{"compound": "NbRh on a ZnO(000-1) substrate", "method": "ML-r2SCAN with HSE06 band edges", "remark": "this method failed a lab check", "Schottky barrier Φn [eV]": 0.0}
{"compound": "ZrIr3 on a ZnS(110) substrate", "method": "ML-r2SCAN with HSE06 band edges", "remark": "this method failed a lab check", "Schottky barrier Φn [eV]": 1.2}
{"compound": "Mo3Os on CdS(000-1)", "method": "ML-r2SCAN with HSE06 band edges", "remark": "this method failed a lab check", "Schottky barrier Φn [eV]": 0.5}
{"compound": "LuSi on InGaAs2(110)", "method": "ML-r2SCAN with HSE06 band edges", "remark": "this method failed a lab check", "Schottky barrier Φn [eV]": -0.2}